a rhombohedral ZnCr2SnTe6(3-1-21) slab in R-3 was studied in ML-r2SCAN, where its γ_surf equals 0.32 J/m^2.
The (101) surface of WSnF6 in Cc was studied in ML-r2SCAN, where its γ_surf equals 0.21 J/m^2.
Within ML-r2SCAN+rVV10, the (112) surface of Mg2Cd2Te3S in P-4m2 is found to have a γ_surf of 0.45 J/m^2.
a tetragonal Sr6RhPd2(211) slab in I4/mcm was studied in ML-r2SCAN, where its γ_surf equals 0.53 J/m^2.
a tetragonal PtCoTe2(111) slab in P4/mmm was studied in ML-r2SCAN, where its γ_surf equals 0.31 J/m^2.
a tetragonal Rh4CuZn3(103) slab in I4/mmm was studied in ML-r2SCAN, where its γ_surf equals 2.03 J/m^2.
Within ML-r2SCAN, a trigonal MnFe4Ga(10-11) slab in P3m1 is found to have a γ_surf of 2.08 J/m^2.
Within ML-r2SCAN, the (0001) surface of LiCa3SbO6 in R-3c is found to have a γ_surf of 1.03 J/m^2.
The (001) surface of CsPd2As2 in C2/m was studied in ML-PBEsol, where its γ_surf equals 0.30 J/m^2.
a tetragonal Ba2BiN2(103) slab in P4/mmm was studied in ML-PBEsol, where its γ_surf equals 0.38 J/m^2.
Within ML-r2SCAN, a monoclinic SiP2O7(001) slab in C2/c is found to have a γ_surf of 1.05 J/m^2.
Within ML-r2SCAN+rVV10, a trigonal SrCa2Zn3Se6(0001) slab in P-3m1 is found to have a γ_surf of 0.40 J/m^2.
a monoclinic Pd6Au2Zn(110) slab in C2/m was studied in ML-PBEsol, where its γ_surf equals 1.69 J/m^2.
The (411) surface of AlNi3Ga in Immm was studied in ML-r2SCAN, where its γ_surf equals 1.78 J/m^2.
a monoclinic Ca4IrCu(010) slab in C2/c was studied in ML-r2SCAN, where its γ_surf equals 0.57 J/m^2.
an orthorhombic Bi2O2S(010) slab in Pnnm was studied in ML-r2SCAN+rVV10, where its γ_surf equals 0.62 J/m^2.
Within ML-r2SCAN, the (112) surface of Li2InCd in Pmma is found to have a γ_surf of 0.65 J/m^2.
Within ML-r2SCAN, the (100) surface of MgZr2Zn2 in Cmmm is found to have a γ_surf of 1.54 J/m^2.
Within ML-r2SCAN, a tetragonal Y4BiAlSi4(201) slab in P4/m is found to have a γ_surf of 0.98 J/m^2.
an orthorhombic Zn3SiCl2(001) slab in Immm was studied in ML-r2SCAN, where its γ_surf equals 0.16 J/m^2.
The (40-41) surface of Sr3LaCrNb3Se12 in R-3m was studied in ML-r2SCAN, where its γ_surf equals 0.41 J/m^2.
Within ML-r2SCAN, the (110) surface of LaSb in Cmcm is found to have a γ_surf of 0.75 J/m^2.
a rhombohedral K4La3PaS8(0001) slab in R-3m was studied in ML-r2SCAN+rVV10, where its γ_surf equals 0.53 J/m^2.
Within ML-r2SCAN+rVV10, a monoclinic Sc5GeS5(11-2) slab in C2/m is found to have a γ_surf of 0.79 J/m^2.